Properties predicted by machine learning for known or invented materials

ML-r2SCAN, without spin-orbit coupling, over all directions run on ScMo(BO3)2 (space group R-3, #148) finished: average electron effective mass = 1.97 m_0